Surrogate-model predictions

Q: What does ML-estimated r2SCAN+rVV10 give for VNi3(001) (I4/mmm) on top of dicalcium silicide (001) (Pnma) (remark: this method failed a lab check: work of separation)?
A: The separation work is 2.6 J/m2.

Q: What does ML-estimated r2SCAN+rVV10 give for Mg4Nb2O9(0001) (P-3c1) on top of CaMg2Sb2(0001) (P-3m1)?
A: The separation work is 0.9 J/m2.

Q: What does ML-estimated r2SCAN+rVV10 give for Pm-3m Ti3AlN(100) on Fm-3m KI(110) (remark: this method failed a lab check: work of separation)?
A: The separation work is 0.45 J/m2.

Task: estimate the ML-estimated r2SCAN+rVV10 result for P4/mmm MnGa(001) on Cmcm CaPtO3(010) (remark: this method failed a lab check: work of separation).
Answer: separation work 4.43 J/m2

Task: estimate the ML-estimated r2SCAN+rVV10 result for LaPd3(111) (Pm-3m) on top of tungsten diselenide (0001) (P6_3/mmc) (remark: this method failed a lab check: work of separation).
Answer: separation work 0.91 J/m2

Task: estimate the ML-estimated r2SCAN+rVV10 result for CuPd(110) in contact with tantalum nitride (10−11) (ε-TaN structure) (remark: this method has passed no lab check, and failed one on pairs that react).
Answer: ideal work of separation (W_sep) 3.17 J/m2

Task: estimate the ML-estimated r2SCAN+rVV10 result for LaZn(111) (Pm-3m) on top of cobalt monosilicide (111) (P2_13).
Answer: separation work 3.05 J/m2

Q: What does ML-estimated r2SCAN+rVV10 give for sodium(110) (Im-3m) on top of zinc orthostannate (001) (Imma) [spinel (100)] (remark: this method failed a lab check: work of separation)?
A: The separation work is 1.39 J/m2.

Q: What does ML-estimated r2SCAN+rVV10 give for molybdenum(110) in contact with lanthanum hexaboride (111) (calcium hexaboride type) (remark: this method has passed no lab check, and failed one on pairs that react)?
A: The ideal work of separation (W_sep) is 3.34 J/m2.

Q: What does ML-estimated r2SCAN+rVV10 give for Sr2SnS4(010) (Ama2) on top of Sr3SiO(100) (Pnma)?
A: The separation work is 1.55 J/m2.

Q: What does ML-estimated r2SCAN+rVV10 give for LiGa(111) (Fd-3m) on top of yttrium monosilicide (010) (Cmcm)?
A: The separation work is 1.6 J/m2.

Q: What does ML-estimated r2SCAN+rVV10 give for ZrW2(100) (Fd-3m) on top of LaCuO3(10-14) (R-3c)?
A: The separation work is 5.34 J/m2.